{"compound": "Ca2Ni4Ir3Ge", "space_group": "P-4m2", "method": "ML-DFT-r2SCAN", "minimum plasma frequency [eV]": 2.19}
{"compound": "melt-quenched amorphous 49.7HfO2–24.2Al2O3–26.1MgO (mol%)", "method": "ML-r2SCAN with HSE06's shift", "remark": "a learned potential made the glass; this method failed a lab check", "refractive index (633 nm)": 1.876}
{"compound": "CaFe(PO4)2", "space_group": "P-1", "method": "ML-r2SCAN+U", "band gap pressure coefficient [meV/GPa]": 13}
{"compound": "SrEuAg2S2F2", "space_group": "P4mm", "method": "ML-r2SCAN shifted to the HSE06 gap", "n(E ⊥ c) at 589 nm": 2.34}